Meanwhile, the ML-estimated highest zone-center phonon frequency of H8SO9N2BrF3 is 3568 cm-1.
Meanwhile, the ML-estimated highest zone-center phonon frequency of YFeSe3 is 269 cm-1.
Meanwhile, the ML-estimated highest zone-center phonon frequency of VNiS3 is 410 cm-1.
Meanwhile, the ML-estimated highest zone-center phonon frequency of Bi0.53Sb1.47Se3 is 215 cm-1.
Meanwhile, the ML-estimated highest zone-center phonon frequency of YbNi2S2 is 373 cm-1.
Meanwhile, the ML-estimated highest zone-center phonon frequency of CsCuN2 is 1462 cm-1.